Estimated by a model fitted to DFT

| compound | functional | remark | interfacial work of separation [J m-2] |
|---|---|---|---|
| hexagonal YB$_{2}$ (11$\bar{2}$0)/orthorhombic Cr$_{3}$C$_{2}$ (001) | ML-estimated r²SCAN+rVV10 | - | 4.31 |
| Im-3m Nb(110) on Pnma BaCu2Se2(001) | ML-estimated r²SCAN+rVV10 | this method failed a lab check: work of separation | 2.84 |